Rough figures, taken from calculations and perturbed at random.

Evaluating the E(solute at interface) − E(solute in bulk In0.25Ga0.75N) for P replacing N at the interface between In0.25Ga0.75N and the GaN(0001) substrate (2.85×10¹⁴ cm⁻²) with approximate r2SCAN gives about -0.13 eV.
Based on approximate HSE06, the pair binding energy (energy released on pairing) for (V_O–V_O)³⁺ formed from V_O⁺ + V_O²⁺ for a pair made of the oxygen vacancy and the oxygen vacancy in monoclinic HfO2 (P21/c) is estimated at -0.7 eV.
Property: n-type SBH; system: the TiW(100) [bcc (100)]/cubic GeTe(100) interface (remark: this method failed a lab check: a barrier's change between two metals on one substrate); approximate r²SCAN+rVV10 with HSE06 band edges value: 0.7 eV.
If approximate r²SCAN (VASP, relaxed) is used for Sn for Si in plane 5 (site 4, with 4 Si as neighbours) at a contact of amorphous Ti0.33Si0.67 on Si, sample 4, the resulting segregation energy E_seg from the bulk is about -0.2 eV.
Our approximate r2SCAN estimate of the average segregation energy per defect for a Σ9(114) grain boundary in Mo with O in hole 2 is -1.92 eV.
Modelling monolayer WSSe (Se side down) on ZrSiS (remark: this method failed a lab check: a barrier's change between two contacts, against spectra) with approximate r²SCAN+rVV10 with HSE06 band edges, one finds that the n-type SBH is 1.34 eV.
With exchange and correlation described by approximate HSE06, the metastable (-/2-) level's depth below the conduction band minimum for a pair made of hafnium-site indium and hafnium-site lutetium in m-HfO2 is 4.86 eV.
Modelling hafnium-site calcium in baddeleyite-type HfO2 (remark: the host may rearrange around Ca_Hf(0)) with approximate PBE0, one finds that the (0/2-) level relative to the valence band maximum is about 2.0 eV.
Our approximate HSE06 estimate of the Em along [1 0 1] for Mo migration by the interstitial mechanism in HfO2 (P21/c, monoclinic, charge +2, unpaired electrons: 2) is about 2.93 eV.
In the case of diffusion of interstitial palladium in trigonal GeO2 (P3121, α-quartz, charge state +2), the Em along [0 0 1] from approximate HSE06 is about 0.51 eV.
In the approximate r²SCAN+rVV10 description of 1L WSi2N4 on a NiTe2 electrode, the unrelaxed work of separation W_sep is 0.30 J/m2.
Going by approximate HSE06, the pair binding energy (energy released on pairing) for neutral defects for a pair made of a substitutional bismuth impurity and a nitrogen interstitial defect in Si should be about 1.38 eV.
Note on Mg on Si's site next to O on N's site in beta-Si3N4 (P63/m): acceptor ionization energy (0/-) with approximate PBE0 is 0.24 eV.
According to approximate HSE06, the migration barrier for 3D diffusion for H migration by the interstitial mechanism in Ge (Fd-3m, diamond-cubic, charge -1) equals 1.02 eV.
The entry for a Σ3(112) grain boundary in Mo with C in hole 1 records the approximate r²SCAN (VASP, on a learned potential's structure, cutoff ev: 450, mesh ang: 32, semicore: True) average segregation energy per defect as about -1.23 eV.
What does approximate r2SCAN give for the ΔE_seg (bulk Ge → interface) of Al substituting for Ge at the interface between GaAs and the Ge(001) substrate (1.55×10¹⁴ cm⁻²)? about -0.68 eV.
The VBM of Bi2Se3O10 relative to Sb2S3 that approximate r²SCAN+rVV10 with HSE06 band edges assigns to Bi2Se3O10(100)/Sb2S3(101) is about -2.02 eV.
[approximate r²SCAN+rVV10 with HSE06 band edges] The CBM of AgScSe2 relative to SrIn2O4 for AgScSe2(10-10)/SrIn2O4(100) is 0.1 eV.
